Estimates for ideal, clean interfaces

According to ML-predicted r2SCAN+rVV10, P6/mmm NbAu2(10-11) on Cmc21 SrBi2Ta2O9(110) (remark: this method failed a lab check: work of separation) has an ideal work of separation (W_sep) of 1.61 J m⁻². According to ML-predicted r2SCAN+rVV10, AuZn(100) [Pm3̄m]/BaAg₅(101̄0) [P6/mmm] has an ideal work of separation (W_sep) of 2.14 J m⁻². At the ML-predicted r2SCAN+rVV10 level, Pm-3m MgAg(100) on Fm-3m YB12(100) shows an ideal work of separation (W_sep) of 2.44 J m⁻². At the ML-predicted r2SCAN+rVV10 level, Ce(111) on Ti-ended Ti2AlN(0001) (211 MAX structure) (remark: this method has passed no lab check, and failed one on pairs that react) shows a separation work of 3.06 J m⁻². According to ML-predicted r2SCAN+rVV10, P63/mmc Ru(0001) on I4/mcm Hf2Ge(211) has an ideal work of separation (W_sep) of 4.54 J m⁻². According to ML-predicted r2SCAN+rVV10, In(101) [I4/mmm]/LaPd₃(110) [Pm3̄m] has an ideal work of separation (W_sep) of 2.77 J m⁻². At the ML-predicted r2SCAN+rVV10 level, Ge(100) [Fd3̄m]/K₂Te(110) [Fm3̄m] shows an ideal work of separation (W_sep) of 0.75 J m⁻². At the ML-predicted r2SCAN+rVV10 level, TiSi(110) [Pnma]/Y₄C₅(010) [Pbam] shows an ideal work of separation (W_sep) of 2.74 J m⁻². At the ML-predicted r2SCAN+rVV10 level, Ta₄N₅(100) [I4/m]/Os(101̄0) [P6₃/mmc] shows an ideal work of separation (W_sep) of 3.71 J m⁻². According to ML-predicted r2SCAN+rVV10, LiGa(111) [Fd3̄m]/TaIr₃(110) [Pm3̄m] has an ideal work of separation (W_sep) of 3.8 J m⁻². At the ML-predicted r2SCAN+rVV10 level, YSb(100) [Fm3̄m]/SmRh(110) [Pm3̄m] shows an ideal work of separation (W_sep) of 1.54 J m⁻². At the ML-predicted r2SCAN+rVV10 level, Pb(100) [Fm3̄m]/La₂O₃(0001) [P3̄m1] (remark: this method failed a lab check: work of separation) shows an ideal work of separation (W_sep) of 0.44 J m⁻². According to ML-predicted r2SCAN+rVV10, HoRh(110) [Pm3̄m]/MgSb₂O₆(001) [P4₂/mnm] (remark: this method failed a lab check: work of separation) has an ideal work of separation (W_sep) of 3.88 J m⁻². According to ML-predicted r2SCAN+rVV10, I4/mcm Mo5Si3(100) on Pnnm FeP2(010) (remark: this method failed a lab check: work of separation) has an ideal work of separation (W_sep) of 3.35 J m⁻². At the ML-predicted r2SCAN+rVV10 level, Co₂MnAl(100) [Fm3̄m]/ScAs(100) [Fm3̄m] shows an ideal work of separation (W_sep) of 3.04 J m⁻². At the ML-predicted r2SCAN+rVV10 level, the Ba(110)–BaO-terminated BaTiO₃(001) interface (remark: this method failed a lab check: a work of adhesion's change between two substrates) shows a separation work of 0.42 J m⁻². According to ML-predicted r2SCAN+rVV10, Cu(111) on CoSi2(110) (fluorite structure) (remark: this method has passed no lab check, and failed one on pairs that react) has a separation work of 3.18 J m⁻². At the ML-predicted r2SCAN+rVV10 level, Pm-3m CuAu3(111) on R3m MoS2(0001) (remark: this method failed a lab check: work of separation) shows an ideal work of separation (W_sep) of 0.59 J m⁻². According to ML-predicted r2SCAN+rVV10, BaNbO₃(100) [Pm3̄m]/LaH₂(111) [Fm3̄m] has an ideal work of separation (W_sep) of 1.46 J m⁻². According to ML-predicted r2SCAN+rVV10, LaNi₂(100) [Fd3̄m]/PbTe(100) [Fm3̄m] (remark: this method failed a lab check: work of separation) has an ideal work of separation (W_sep) of 1.52 J m⁻². According to ML-predicted r2SCAN+rVV10, Im-3m Mo(100) on Fm-3m ZrC(100) has an ideal work of separation (W_sep) of 3.3 J m⁻². At the ML-predicted r2SCAN+rVV10 level, Pca21 CoAsS(010) on I4/mcm AgAuF4(100) shows an ideal work of separation (W_sep) of 0.85 J m⁻². According to ML-predicted r2SCAN+rVV10, Pnma Cd2GeAs4(100) on R-3 YI3(0001) has an ideal work of separation (W_sep) of 0.22 J m⁻². At the ML-predicted r2SCAN+rVV10 level, the Ce(111)–WB(112) interface (remark: this method has passed no lab check, and failed one on pairs that react) shows a separation work of 3.49 J m⁻². At the ML-predicted r2SCAN+rVV10 level, P63/mmc Ta2AlC(0001) on R-3m CuInO2(11-20) (remark: this method failed a lab check: work of separation) shows an ideal work of separation (W_sep) of 3.51 J m⁻². At the ML-predicted r2SCAN+rVV10 level, P63/mmc CrSb(10-10) on I41/amd ThCl4(001) (remark: this method failed a lab check: work of separation) shows an ideal work of separation (W_sep) of 0.27 J m⁻². At the ML-predicted r2SCAN+rVV10 level, TaGe₂(101̄1) [P6₂22]/AlGaN₂(010) [Pmc2₁] [wurtzite (10-10)] (remark: this method failed a lab check: work of separation) shows an ideal work of separation (W_sep) of 1.78 J m⁻². At the ML-predicted r2SCAN+rVV10 level, the La(111)–LaB₆(111) interface (remark: this method has passed no lab check, and failed one on pairs that react) shows a separation work of 1.92 J m⁻². According to ML-predicted r2SCAN+rVV10, SiGe(110) [F4̄3m]/Li₂Te(110) [Fm3̄m] has an ideal work of separation (W_sep) of 0.83 J m⁻². At the ML-predicted r2SCAN+rVV10 level, Rh(100) [Fm3̄m]/PtSn(101̄0) [P6₃/mmc] shows an ideal work of separation (W_sep) of 3.22 J m⁻². According to ML-predicted r2SCAN+rVV10, SrMg(110) [Pm3̄m]/Hf₂S(0001) [P6₃/mmc] has an ideal work of separation (W_sep) of 2.39 J m⁻². According to ML-predicted r2SCAN+rVV10, Zr₅Ge₃(101̄0) [P6₃/mcm]/CsS(011) [Immm] (remark: this method failed a lab check: work of separation) has an ideal work of separation (W_sep) of 1.91 J m⁻².